Machine-learning estimates, not calculations

Within surrogate r2SCAN+rVV10, C(111) (Fd3̄m) on Cs₂TeBr₆(111) (Fm3̄m) is found to have an interfacial work of separation of 0.23 J m⁻².

Within surrogate r2SCAN+rVV10, LaZn(110) (Pm3̄m) on CuAu(101) (P4/mmm) is found to have an interfacial work of separation of 2.52 J m⁻².

Ba(110) on a Mo-terminated SrMoO₃(001) substrate was studied in surrogate r2SCAN+rVV10 (remark: this method has passed no lab check, and failed one on pairs that react), where its interfacial work of separation equals 1.9 J m⁻².

VB(001) (Cmcm) on MnPt(101) (P4/mmm) was studied in surrogate r2SCAN+rVV10, where its interfacial work of separation equals 4.2 J m⁻².

Within surrogate r2SCAN+rVV10, Co₂MnSi(110) (Fm3̄m) on Rh₂P(100) (Fm3̄m) is found to have an interfacial work of separation of 4.5 J m⁻².

Within surrogate r2SCAN+rVV10, Fm-3m Al(110) on Fm-3m Co(110) is found to have an interfacial work of separation of 4.2 J m⁻².

Within surrogate r2SCAN+rVV10, As(0001) (R3̄m) on Sr₂Ru₃O₁₀(100) (C2/m) is found to have an interfacial work of separation of 0.36 J m⁻².

Within surrogate r2SCAN+rVV10, CaCd₂Sb₂(0001) (P3̄m1) on KLaTe₂(0001) (R3̄m) is found to have an interfacial work of separation of 0.47 J m⁻².

TbZn(110) (Pm3̄m) on HfS₃(001) (P2₁/m) was studied in surrogate r2SCAN+rVV10 (remark: this method failed a lab check: work of separation), where its interfacial work of separation equals 2.18 J m⁻².

Within surrogate r2SCAN+rVV10, Pb(111) (Fm3̄m) on BaZrN₂(001) (P4/nmm) (remark: this method failed a lab check: work of separation) is found to have an interfacial work of separation of 0.73 J m⁻².

Within surrogate r2SCAN+rVV10, YH₂(111) (Fm3̄m) on ZnS(0001)A (P6₃mc) [4H polytype] (remark: this method failed a lab check: work of separation) is found to have an interfacial work of separation of 1.04 J m⁻².

MgPd(100) (Pm3̄m) on Y₂C(0001) (R3̄m) was studied in surrogate r2SCAN+rVV10, where its interfacial work of separation equals 3.4 J m⁻².

Co₂Al₉(001) (P2₁/c) on RbO(001) (Immm) was studied in surrogate r2SCAN+rVV10 (remark: this method failed a lab check: work of separation), where its interfacial work of separation equals 0.3 J m⁻².

P63/mmc PdTe(10-11) on Fm-3m ScSb(100) was studied in surrogate r2SCAN+rVV10, where its interfacial work of separation equals 1.12 J m⁻².

Ti₈C₅(011̄2) (R3̄m) on TiAl₃(001) (I4/mmm) was studied in surrogate r2SCAN+rVV10, where its interfacial work of separation equals 3.09 J m⁻².

P-62m CaAgP(0001) on Fm-3m Rb2TeCl6(111) was studied in surrogate r2SCAN+rVV10, where its interfacial work of separation equals 0.84 J m⁻².

Rh(111) on a Ta₂O₅(111) substrate was studied in surrogate r2SCAN+rVV10 (remark: this method failed a lab check: a work of adhesion's change between two substrates), where its interfacial work of separation equals 1.34 J m⁻².

Within surrogate r2SCAN+rVV10, Ho(101̄1) (P6₃/mmc) on YbIn(110) (Pm3̄m) is found to have an interfacial work of separation of 2.07 J m⁻².

Within surrogate r2SCAN+rVV10, Pd(100) (Fm3̄m) on Pd₃Sn(111) (Pm3̄m) is found to have an interfacial work of separation of 3.22 J m⁻².

FePt(101) (P4/mmm) on SrSn(001) (Cmcm) was studied in surrogate r2SCAN+rVV10, where its interfacial work of separation equals 2.02 J m⁻².

Within surrogate r2SCAN+rVV10, CdSnP₂(101) (I4̄2d) on SrZrO₃(110) (Pm3̄m) is found to have an interfacial work of separation of 0.85 J m⁻².

Within surrogate r2SCAN+rVV10, MoC(101̄1) (P6̄m2) on MgNb₂O₆(100) (Pbcn) (remark: this method failed a lab check: work of separation) is found to have an interfacial work of separation of 1.47 J m⁻².

Ru(0001) (P6₃/mmc) on SrAl₄O₇(100) (C2/c) was studied in surrogate r2SCAN+rVV10 (remark: this method failed a lab check: work of separation), where its interfacial work of separation equals 0.97 J m⁻².

Sr(001) on LiGaO2(100) (β-NaFeO2 structure) was studied in surrogate r2SCAN+rVV10 (remark: this method failed a lab check: a work of adhesion's change between two substrates), where its interfacial work of separation equals 2.23 J m⁻².

Within surrogate r2SCAN+rVV10, Fm-3m ThN(111) on P63/mmc Zn(0001) is found to have an interfacial work of separation of 2.32 J m⁻².

Within surrogate r2SCAN+rVV10, Ta₂C(0001) (P3̄m1) on Ca₃Ti₂O₇(100) (Cmc2₁) (remark: this method failed a lab check: work of separation) is found to have an interfacial work of separation of 1.57 J m⁻².

PrMg(100) (Pm3̄m) on NiS(022̄1) (R3m) was studied in surrogate r2SCAN+rVV10, where its interfacial work of separation equals 3.23 J m⁻².

AlB₂(101̄1) (P6/mmm) on Sc₂C(0001) (P3̄m1) was studied in surrogate r2SCAN+rVV10, where its interfacial work of separation equals 3.16 J m⁻².

Within surrogate r2SCAN+rVV10, SrTl(110) (Pm3̄m) on Pt(111) (Fm3̄m) is found to have an interfacial work of separation of 3.16 J m⁻².

RbCl(110) (Fm3̄m) on Mg₂Si(110) (Fm3̄m) was studied in surrogate r2SCAN+rVV10, where its interfacial work of separation equals 0.59 J m⁻².

Cmcm ScSi(010) on P-6m2 WC(11-20) was studied in surrogate r2SCAN+rVV10, where its interfacial work of separation equals 2.95 J m⁻².

Within surrogate r2SCAN+rVV10, Fm-3m CdF2(110) on Immm Na2PtO2(011) is found to have an interfacial work of separation of 1.08 J m⁻².